Estimates for ideal, clean interfaces

When I4/mmm CaO2(001) on Pm-3m TlBr(110) is calculated with estimated r2SCAN+rVV10, the work of separation (WoS) is 0.4 J/m². When Pmn21 TaIrTe4(001) on R-3 BiI3(0001) is calculated with estimated r2SCAN+rVV10 (remark: this method failed a lab check: work of separation), the work of separation (WoS) is 0.2 J/m².